Crystal  Space group  System  Theory  Migration barrier [eV]
orthorhombic FeLaC₂  Amm2, No. 38  migration of the Fe interstitial, path: the easiest  ML-r²SCAN on a learned potential's paths  0.97
hexagonal PtGe (platinum monogermanide)  P6₃/mmc, No. 194  migration of the Pt interstitial, path: the easiest  ML-r²SCAN on a learned potential's paths  0.82
orthorhombic La₄SiO₂  Cmcm, No. 63  O vacancy diffusion, ion charge: -2, path: the easiest  ML-r²SCAN+U on a learned potential's paths  1.70
hexagonal V (vanadium)  P6/mmm, No. 191  vanadium vacancy diffusion, path: the easiest  ML-r²SCAN on a learned potential's paths  0.39